According to ML-DFT-r2SCAN, crystalline Ta3YN4 deposited on a-HfO2, with 2 O/nm² at the interface (remark: a learned potential made the glass) has a rigid work of separation of 3.19 J m⁻².